Formula, Symmetry, Method, Electronic permittivity by r2SCAN
Ti2GeO6, I41/amd, ML-r2SCAN meta-GGA, 5.22